Properties predicted by machine learning for possibly hypothetical materials

Crystal, Symmetry, System, Functional, Remark, Result
"glassy Si–Mg–Y–O–N (21.2 at.% Si, 11.9 at.% Mg, 9.3 at.% Y, 35.6 at.% O and 21.9 at.% N)", -, -, ML-DFT (r2SCAN), a learned potential made the glass, predicted energy gap including band tails 3.36 eV
SrCaSnPN, Cc, -, ML-r²SCAN+rVV10, -, predicted E_gap 0.88 eV
RbK2P, Fm-3m, (210)-oriented surface, ML-DFT (r2SCAN), -, surface energy γ 0.31 J m-2
GaSb2O6, P4_2/mnm, -, ML-DFT (r2SCAN), -, ΔE_f -1.56 eV atom⁻¹
RhPdZnSn, F-43m, -, ML-DFT (r2SCAN), -, ΔE_f -0.46 eV atom⁻¹
glassy Ga23Mg21.2O55.8, -, -, an ML model of a learned potential, -, density ρ 3.70 g/cm3
Fd-3m LuIr2(110) on P-3m1 La2O3(01-11), -, -, ML-r²SCAN+rVV10 with HSE06 band edges, this method failed a lab check, n-type Schottky barrier height 1.93 eV
I23 Bi12GeO20(110) covered by Pnma GaO2H(100), -, -, ML-r²SCAN+rVV10 with HSE06 band edges, -, ΔE_v (GaO2H relative to Bi12GeO20) -1.85 eV
Y3Pt2Au3Se6S4, Pmc2_1, -, ML-r²SCAN+rVV10, -, electron band mass 0.46 m_e
glassy SnSbSeS (atomic ratio Sn:Sb:Se:S = 3:12:80:5), -, -, ML-hybrid DFT (HSE06), a learned potential made the glass, predicted electronic band gap ignoring tail states 1.75 eV
glassy Nb12.3Ta8.1Ti5.1Te4.5O70.1, -, -, ML-r²SCAN with HSE06's shift, a learned potential made the glass; this method failed a lab check, predicted E_Tauc 4.03 eV
BiGaSe3, Ama2, -, ML-r²SCAN and r²SCAN+rVV10, -, electronic contribution to the dielectric constant 8.5